Predictions of a model fitted to DFT (not calculations):

ML-DFT (r2SCAN) run on Pd3Y on an a-Al2O3 substrate (remark: a learned potential made the glass) finished: unrelaxed Wad = 1.91 J m⁻²